Machine-learning estimates for possibly hypothetical materials (not simulated directly):

crystal & symmetry & system & method & remark & result \\
\hline
junction between Al$_{0.5}$Ga$_{0.5}$As$_{0.875}$Sb$_{0.125}$ and Ga$_{0.8125}$Al$_{0.1875}$As grown on GaAs(110) & - & - & ML-HSE06 + spin-orbit coupling & this method failed a lab check & conduction-band edge of Al$_{0.1875}$Ga$_{0.8125}$As above that of Al$_{0.5}$Ga$_{0.5}$As$_{0.875}$Sb$_{0.125}$ -0.14 eV \\
Cu$_6$Ge$_5$ & C2/c, monoclinic & migration of the Ge vacancy, path: the easiest & ML-r2SCAN on a learned potential's paths & - & E$_{mig}$ 0.63 eV \\
GeSi$_4$Se$_6$ & P2/m, monoclinic & Ir at the Si position, under the most favorable growth conditions for the defect & ML-r2SCAN+rVV10 with HSE06 band edges & further charges may be stable & formation energy (E$_F$ = E$_g$/2) 2.53 eV \\
MoMn$_6$Pd(122) slab & Amm2, orthorhombic & - & ML-DFT (r2SCAN) & - & surface energy σ 1.80 J/m² \\
LiSn$_2$I$_3$Br$_2$(110) slab & Cmcm, orthorhombic & - & ML-DFT (r2SCAN) & - & valence band maximum below the vacuum level 6.12 eV \\
Cu$_5$Pd$_7$(312) slab & C2/m, monoclinic & - & ML-DFT (r2SCAN) & - & adsorption energy E$_{ads}$ of H at the r2SCAN level -0.60 eV \\
Ba3Ca4Si2Pb2O13 & R3m & - & ML-hybrid DFT (HSE06) & - & predicted band gap 4.40 eV \\
Pu$_2$CoBiO$_2$F$_{11}$ & P-1, triclinic & - & ML-r2SCAN+rVV10 & - & bulk modulus B$_0$ 47.4 GPa \\
CaBe(CO$_3$)$_2$ & P-42$_1$m, tetragonal & migration of the O vacancy, ion charge: -2, path: the easiest & ML-r2SCAN on a learned potential's paths & - & E$_{mig}$ 0.63 eV \\
La$_3$CuO$_5$ & R3m, rhombohedral & - & ML-DFT (r2SCAN) & - & conduction-band effective mass 1.33 m₀ \\
Fe solute in Co at 850 K & - & - & ML-DFT (r2SCAN) & - & GB segregation free energy -0.15 eV \\
PdGe/InP(001) metal-semiconductor junction & - & - & ML-r2SCAN with HSE06 band edges & this method failed a lab check & n-type Schottky barrier height 0.44 eV \\